Crystal	Space group	Case	Functional	Remark	Result
Au(001) on a MgTiO₃(0001) (ilmenite structure) substrate	-	-	ML-r²SCAN+rVV10	this method failed a lab check	work of interfacial separation per unit area 0.77 J/m2
GeGaP	P4/nmm	(210) surface	ML-r²SCAN	-	E_vac − E_F 4.76 eV
Sc₃PbB₅	R3̄m	-	ML-r²SCAN	-	plasma frequency 4.14 eV
wurtz-kesterite Ag₂ZnSiS₄(010) with a tetragonal ZnGeAs₂(110) overlayer	-	-	ML-r²SCAN+rVV10 with HSE06 band edges	-	VBO (film − the substrate) 1.46 eV
Sr₂CuO₂Br	R3̄m	oxygen-site nitrogen	ML-HSE	further charges may be stable	ε(+/0) − E_v 0.79 eV
Cr₂Ni	P1̄	Ni and Cr on each other's sites, charge: 0	ML-r²SCAN	-	ΔE for site exchange of a nearby atom pair 0.17 eV
YSc₈Ag₁₆Bi₇S₃₂	P2/m	-	ML-HSE	-	estimated E_gap 1.65 eV
Ca8Mo7O24	P-1	-	ML-r²SCAN+U	-	estimated E_gap 0.92 eV
Ni₇Ga	Fm3̄m	-	ML-r²SCAN	-	plasma frequency 5.03 eV
cubic NaF(100) on rhombohedral Al₂O₃(0001)	-	-	ML-r²SCAN+rVV10	this method failed a lab check	interface separation energy 1.23 J/m2
Ca2ScPO6	Imm2	-	ML-r²SCAN	-	directionally averaged lattice thermal conductivity κ_l at 300 K for a monoisotopic composition (Peierls–Boltzmann equation, r2SCAN) 3.2 W m-1 K-1
gamma-sodium molybdate	-	T = 300 K	ML-r²SCAN	-	monoisotopic lattice thermal conductivity 1.55 W m-1 K-1